# Values estimated by a neural network for materials that may not exist (not simulated directly)

- monoclinic WSO₆ [P2₁/m]: ML-DFT-HSE06 estimated band gap 3.60 eV
- monoclinic Ti₄Ni₃Pt₂ intermetallic [C2/m]: ML-DFT-r2SCAN plasma frequency 2.71 eV
- cubic ScMoFe₄ intermetallic [F-43m]: ML-DFT-r2SCAN phonon-limited resistivity at 300 K 46.2 μΩ cm
- Zn in Al at 800 K: ML-DFT-r2SCAN free energy of segregation to grain boundaries -0.16 eV
- PtIr2 [Cmcm], (010) surface: ML-r²SCAN+rVV10 work function 5.63 eV
- orthorhombic Sr₂ZnHfS₅ (strontium zinc hafnium sulfide) [Cmc2₁]: ML-DFT-r2SCAN energy of formation -1.92 eV/atom
- crystalline HfAlC2 on amorphous ZrO2: ML-DFT-r2SCAN (remark: a learned potential made the glass; this method failed a lab check) effective work function 3.71 eV
- RbEuCr2Bi2O11 [P21/m]: ML-DFT-HSE06 estimated band gap 2.71 eV
- monoclinic Ti₂GaAl₄Si (titanium gallium aluminum silicide) [C2]: ML-DFT-PBEsol bulk modulus 121 GPa
- Bi7Si2 [I4/m]: ML-DFT-r2SCAN bulk modulus 36.7 GPa
- Ti₀.₅₂Ba₀.₄₈Ox glass: ML-r²SCAN+rVV10 (remark: a learned potential made the glass) formation energy -3.35 eV/atom
- monoclinic V₁₅CuC₈ (vanadium copper carbide) [Cm]: ML-DFT-r2SCAN (remark: without LO-TO splitting) top optical phonon 745 cm-1